Estimated by a model fitted to DFT

Mo(110)/orthorhombic perovskite-type NaTaO3(001) / estimated r2SCAN+rVV10 (remark: this method failed a lab check: a work of adhesion's change between two substrates) / work of separation 1.9 J/m²
Ge(111) with a Co2AlSi2(0001) overlayer / estimated r2SCAN+rVV10 (remark: this method failed a lab check: work of separation) / work of separation 2.2 J/m²
NaLuS2(0001) with a Hf3Ge2(110) overlayer / estimated r2SCAN+rVV10 (remark: this method failed a lab check: work of separation) / work of separation 0.8 J/m²
Fm-3m Pt(110) on Pm-3m CsPbBr3(110) / estimated r2SCAN+rVV10 (remark: this method failed a lab check: work of separation) / work of separation 1.1 J/m²
Mo(100) with a NiB(111) overlayer / estimated r2SCAN+rVV10 / work of separation 4.5 J/m²
RuSi(100) with a Na4OI2(001) overlayer / estimated r2SCAN+rVV10 / work of separation 0.8 J/m²
Ac2O3(0001) with a Co2Si(101) overlayer / estimated r2SCAN+rVV10 (remark: this method failed a lab check: work of separation) / work of separation 1.7 J/m²
I-4 Zr3Te(110) on P4/mmm MnPd(101) / estimated r2SCAN+rVV10 / work of separation 3.7 J/m²
PbSe(110) with a Mo2B(211) overlayer / estimated r2SCAN+rVV10 (remark: this method failed a lab check: work of separation) / work of separation 1.9 J/m²
Cd(0001)/bismite-type Bi2O3(−101) / estimated r2SCAN+rVV10 (remark: this method failed a lab check: a work of adhesion's change between two substrates) / work of separation 0.6 J/m²
Cd(10-10) with a MnPt(101) overlayer / estimated r2SCAN+rVV10 / work of separation 2 J/m²
Ti(0001) with a VB2(10-12) overlayer / estimated r2SCAN+rVV10 / work of separation 5.5 J/m²
BaSnF6(01-12) with a ZnWO4(010) overlayer / estimated r2SCAN+rVV10 / work of separation 0.6 J/m²
I-42d SiO2(101) on Pbcn AlTaO4(010) / estimated r2SCAN+rVV10 / work of separation 2.6 J/m²
RbTbSe2(10-14) with a SrMg2Sb2(0001) overlayer / estimated r2SCAN+rVV10 / work of separation 0.7 J/m²
Ta2N(10-10) with a Pa(101) overlayer / estimated r2SCAN+rVV10 / work of separation 4.6 J/m²